Estimates from a network trained on simulations for materials that may not exist.

compound; method; predicted band gap of the first layer [eV]
junction between InGaSb (25% In) and In0.0625Al0.4375Ga0.5Sb on a (110) InAs substrate; ML-HSE06 + SOC; 0.420
In0.625Ga0.375Sb/Al0.625Ga0.375Sb on InAs(110); ML-HSE06 + SOC; 0.198
junction between In0.0625Ga0.9375As0.5625Sb0.4375 and InGaAs (50% In) on a (001) InP substrate; ML-HSE06 + SOC; 0.65
In0.9375Al0.0625As0.9375Sb0.0625/In0.3125Ga0.6875As0.25Sb0.75 on GaSb(110); ML-HSE06 + SOC; 0.276
junction between InAlAs (31.25% In) and ZnSTe (43.75% Te) on a (001) AlAs0.6875Sb0.3125 substrate; ML-HSE06 + SOC; 1.87
Zn0.375Mg0.625S0.4375Te0.5625/In0.3125Ga0.6875Sb on InAs0.8125Sb0.1875(001); ML-HSE06 + SOC; 2.18
junction between SiGe (93.75% Ge) and GaAs on a (001) Si0.5Ge0.5 substrate; ML-HSE06 + SOC; 0.73
CdS0.5625Te0.4375/In0.25Al0.75As0.6875Sb0.3125 on GaSb(001); ML-HSE06 + SOC; 1.28
junction between In0.625Ga0.375As0.9375P0.0625 and ZnSTe (75% Te) on a (001) AlAs substrate; ML-HSE06 + SOC; 0.64
junction between AlGaSb (37.5% Al) and AlGaSb (50% Al) on a (001) InAs substrate; ML-HSE06 + SOC; 1.05
Hg0.3125Mg0.6875S/Si0.125Ge0.875 on InAs(001); ML-HSE06 + SOC; 2.01
junction between In0.0625Ga0.9375As0.5625Sb0.4375 and InAs on a (001) InP substrate; ML-HSE06 + SOC; 0.64
junction between InGaAs (31.25% In) and Al0.4375Ga0.5625P0.5625Sb0.4375 on a (001) In0.1875Ga0.8125As substrate; ML-HSE06 + SOC; 0.82
junction between AlGaN (18.75% Al) and In0.25Al0.5625Ga0.1875N on a (0001) GaN substrate; ML-HSE06 + SOC; 3.59
junction between CdZnO (25% Cd) and AlGaN (62.5% Al) on a (0001) Al0.1875Ga0.8125N substrate; ML-HSE06 + SOC; 1.75
junction between InAs and Al0.6875Ga0.3125As0.4375Sb0.5625 on a (001) InAs substrate; ML-HSE06 + SOC; 0.290